Estimates, from a fitted model

Table. ML-estimated band-gap energy [electronvolts].
AgBiTeO | 0.54
Rb₂SnI₅.₉Br₀.₁ | 1.36
H2Zr6O13 | 5.08
Cd₀.₈₆Hg₀.₁₄Se | 1.16
Cr0.05Mo1.95SeBr2 | 1.24
AgHgWO₃ | 2.35
Cu₀.₅GePb₁.₇₅S₃.₆O₀.₄ | 1.63
PbSe₀.₉₉I₀.₀₁ | 0.24
Na₀.₇₇K₀.₂₃MgF₃ | 10.56
EuI | 1.78
Fe₀.₁₇ZrSe₁.₆₂O₀.₃₈ | 0.72
Li₀.₈Hf₀.₂MgBi | 0.15
PbGaO₂Cl | 3.54
K₃Y₃Sn₇Se₂₀ | 1.61
PrCO3 | 4.97
Rb₄Al₉Se₉ | 2.21
Y2MnNiS6 | 0.85
In₄GeSb₂Te | 0.25
Ba₅NdDySe₇S | 2.36
Ti₀.₄Gd₂S₂C₁.₆O₅ | 2.72
Sr3Ti2O5Cl4 | 3.25
Li2Sn2(BrCl)3 | 3.41
Sm₁.₉₈Bi₀.₀₂Ir₂O₇ (Fd3̄m) | 0.15
AsSiRu | 0.81
LiBiSe2 | 0.21
Cu₀.₉₉₁Rb₀.₀₁Ga₄.₃₈₆Se₈.₆₁₃ | 1.74
Ru₀.₉₅Co₀.₀₅As₃ | 0.57
NaAsH₂SeO₃ | 3.50
Ba₂BeP₂ (Cmc2₁) | 1.39
WCl2 | 3.12
Zr0.06Ti0.94S2 | 0.79
Ag₂.₂Ba₆Sn₄.₈S₁₆ | 2.03